Predictions of a model fitted to DFT for possibly hypothetical materials (not calculations).

a-Ge0.64Al0.21Zr0.15O0.85N0.7 by ML-r²SCAN with HSE06's shift (remark: a learned potential made the glass; this method failed a lab check) => estimated Tauc gap 3.5 eV
a-Si0.72Ba0.2La0.05Hf0.03O1.04N0.49 by ML-r²SCAN with HSE06's shift (remark: a learned potential made the glass; this method failed a lab check) => estimated Tauc gap 4.9 eV
a-Ge25Te43Se32 (at.%) by ML-r²SCAN with HSE06's shift (remark: a learned potential made the glass; this method failed a lab check) => estimated Tauc gap 0.9 eV
amorphous Ta41Ti33Ni26 oxide by ML-r²SCAN with HSE06's shift (remark: a learned potential made the glass; this method failed a lab check) => estimated Tauc gap 4.2 eV